Calculated results with some random noise added

Calculations on N migration by the interstitial mechanism in Ni (Fm-3m) (fcc) with approximate DFT (r2SCAN) yield a migration barrier (in all three dimensions) of 1.18 eV.

With approximate DFT (r2SCAN), we obtain for migration of the F_O–V_O pair in θ-alumina (+1 charge state) (remark: At the highest saddle the closed shell isn't the lowest electronic state) a migration barrier (along [0 1 0]) of 4.1 eV.

With approximate hybrid DFT (HSE06), we obtain for Ti migration by the interstitial mechanism in Ge (Fd-3m) (diamond-cubic, charge +1, unpaired electrons: 3) a migration barrier (in all three dimensions) of 1.5 eV.

With approximate DFT (r2SCAN), we obtain for diffusion of interstitial lithium in polar orthorhombic hafnium oxide (+1 charge state) a migration barrier (along [0 0 1]) of 1.44 eV.